Learned estimates of DFT results (not first-principles results).

Ca₂ScFe₁₃Cu₃Ge₇ (space group Cm, no. 8) by ML-r²SCAN -> CIELAB lightness 77.0
Fe₆CN₂ (space group C2/m, no. 12) by ML-r²SCAN -> min. plasma freq. 2.14 eV
Y₂AlSb₃ (space group P-4m2, no. 115) by ML-r²SCAN -> cohesion energy 4.10 eV/atom
Na₄PbW₃O₁₂ (space group Im-3m, no. 229) by ML-r²SCAN -> Eg (r2SCAN, no SOC) 3.06 eV
LaPSe₂S₂ (space group P-1, no. 2), calculated at 300 K by ML-r2SCAN+rVV10 -> κ_lat (grain size 100 nm) 1.06 W/m-K
La₂ZrCo₄Ge₃ (space group P-4m2, no. 115) by ML-r²SCAN -> inverse volume compressibility 98 GPa
TiNi₄Ga₃ (space group P4/mmm, no. 123) by ML-r²SCAN -> cohesion energy 4.41 eV/atom
Mg2Rh5AuB2 (space group P4/mbm) by ML-r²SCAN -> 450 nm reflectance 50.3 %
InAlSb₂ (space group P-4m2, no. 115), Sn_In center, in the growth regime where the defect forms most readily by ML-r2SCAN+rVV10 with HSE06 band edges (remark: further charges may be stable) -> formation energy at the VBM for charge state -1 2.18 eV
YHf₄Zn₅ (space group P4/mmm, no. 123) by ML-r²SCAN -> root-mean-square Fermi velocity 3.46 ×10⁵ m/s
ScIr₄Zn₃ (space group P4/mmm, no. 123) by ML-r²SCAN -> 550 nm reflectance 46.3 %
Ta2RuGaC (space group P4/mmm) by ML-r²SCAN -> inverse volume compressibility 246 GPa
Pr2NiBiO6 (space group P21/c) by ML-r2SCAN+U (remark: 4f moments left out) -> net spin moment 0.006 μ_B/atom
Zn₉Au₂Mg (space group P4/mmm, no. 123) by ML-r²SCAN -> visible light transmittance of a 10 nm film 19.7 %
Hf2AlTiN4 (space group P2/m) by ML-r²SCAN -> unscreened Drude plasma frequency ħω_p 5.30 eV
Mg₂₄Zn₇TiTe₃₂ (space group P-43m, no. 215), calculated at 300 K by ML-r2SCAN+rVV10 -> lattice thermal conductivity 5.6 W/m-K
Pnma SnS(100) on Fd-3m Ge(110) by ML-r2SCAN+rVV10 -> interface dipole -0.74 eV
BaZn₃Ni₂W₁₄ (space group Pmma, no. 51) by ML-r²SCAN -> min. plasma freq. 1.26 eV
Ca₂V₂O₇ (calcium pyrovanadate) (space group C2/m, no. 12), calculated at 300 K by ML-r²SCAN -> cutoff frequency for 50% of the phonon heat transport 66.6 cm-1
C8H19ClGaSe (space group P-1) by ML-r2SCAN+rVV10 shifted to the HSE06 gap -> V-number 43.9
BaHf15Fe2Si11 (space group Imma) by ML-r²SCAN -> 550 nm reflectance 47.6 %
Y12In12CoGe8Rh3 (space group P2/m) by ML-r²SCAN -> elastic tensor component C13 49 GPa
TaRuCo₂ (space group P4/mmm, no. 123) by ML-r²SCAN -> 550 nm reflectance 59.8 %
Zr₄Sc₈Sb₃Te₃C₆ (space group R-3, no. 148) by ML-r²SCAN -> Debye temperature 416 K
BaHf₄ZnCu₂Sn₂ (space group P6₃mc, no. 186) by ML-r²SCAN -> interband ε2 averaged over 800–2500 nm 27.8
Mn₁₅Co₂₀Sb₆ (space group R3, no. 146) by ML-r²SCAN -> DOS(EF) (with SOC) 0.384 per eV per atom
Zn₆O₁₁ (space group P-1, no. 2) by ML-r2SCAN+U -> elastic tensor component C66 44.6 GPa
YNb5C6 (space group C2/m) by ML-r²SCAN -> Poisson's ratio 0.214
CoRuGaGe (space group F-43m, no. 216) by ML-r²SCAN -> average sound velocity 2.74 km s⁻¹
K₂GaAs₂ (space group P2₁/c, no. 14) by ML-r2SCAN+rVV10 and r2SCAN -> hole-polaron mass m_pol 2.43 m_0
Ca₂La₄Pd₂PtN₂ (space group P1, no. 1) by ML-r²SCAN -> ρλ along the worst axis 56 ×10⁻¹⁶ Ω m²
LaRuPd₂Al₄ (space group R-3m, no. 166) by ML-r²SCAN -> minimum unscreened plasma energy over polarizations 2.58 eV